Rough figures, taken from calculations and perturbed at random

approximate HSE06 gives Sn replacing a Hf atom beside a Sc_Hf substitution in monoclinic HfO2 a binding energy for all-neutral constituents of -0.06 eV. approximate HSE06 predicts that P at a site normally held by Si in the first coordination shell of the Hf_Si substitutional defect in α-quartz SiO2 in P3221 has a binding energy (positive if they attract) (Hf_Si(0) + P_Si(+1) → Hf_Si–P_Si(+1)) of 0.35 eV.